The numbers that follow are not calculations or measurements: all are machine-learned estimates of what the specified method would give. Some random noise has been added.

The surrogate HSE06 number for the binding energy (positive if they attract) (between neutral defects) of B on Ti's site next to Ta on Ti's site in rutile TiO2 (P42/mnm) is 3.0 eV.
Within surrogate HSE06, the binding energy Eb (positive = bound) for neutral pair from neutral constituents for the Nb–vacancy complex (Nb_i–Vac_As) in GaAs comes to about 2.27 eV.
With surrogate HSE06, the pair binding energy (positive means attraction) for neutral pair from neutral constituents for the palladium–vacancy complex (Pd_Mg–V_O) in MgO (Fm-3m) is 3.4 eV.
The short answer is that the surrogate HSE06 association energy for neutral defects (isolated defects minus complex) for a defect pair of substitutional Ti on the Ge site and substitutional As on the Ge site in rutile germanium dioxide is 0.71 eV.
Question: For a defect pair of Ta at an interstitial site and vanadium at an interstitial site in CuAu-type As2GaIn (long-range-ordered alloy), what is the binding energy Eb for neutral pair from neutral constituents (isolated defects minus complex) in surrogate HSE06? Answer: 1.6 eV.
Modelling a Cu–P defect pair (Cu(W)–P(S)) in tungstenite (WS2) (P63/mmc, #194) with surrogate HSE06, one finds that the binding energy (positive if they attract) (between neutral defects) is about 0.7 eV.
At the surrogate HSE06 level, the complex binding energy (neutral defects, energy released on pairing) for an O interstitial next to a Li interstitial in zinc-blende ZnS (F-43m) is 2.91 eV.
If surrogate HSE06 is used for a pair made of a Mg dopant on an Al site and an Au dopant on an Al site in AlAs, the resulting complex binding energy for neutral defects (energy released on pairing) is 0.95 eV.
Question: For the V_Zn-As_Zn associate in B4 zinc oxide, what is the binding energy (positive if they attract) (between neutral defects) in surrogate HSE06? Answer: 3.7 eV.
The surrogate HSE06 result for the association energy (neutral defects, positive means attraction) of Ta_{i}-Zn_{i} in 2H-AlN is 0.9 eV.
For a substitutional Si impurity at the O site neighboring a substitutional H impurity at the O site in beta-Ga2O3, we find the surrogate HSE06 Eb for neutral defects (energy released on pairing) to be about -0.35 eV.
The surrogate HSE06 binding energy (positive if they attract) (between neutral defects) for the Ru_La-Mo_i complex in rhombohedral LaAlO3 (No. 167) is 6.1 eV.
The table lists the surrogate HSE06 binding energy of the complex for neutral pair from neutral constituents (energy released on pairing) for P on Te's site next to interstitial Hf in zinc-blende CdTe (F-43m) as 2.6 eV.
